| compound | functional | remark | work of separation [J/m²] |
|---|---|---|---|
| C2/m NbSb2(20-1) on Fm-3m TiN(100), fit 2 | ML-r²SCAN+rVV10 | this method failed a lab check | 1.06 |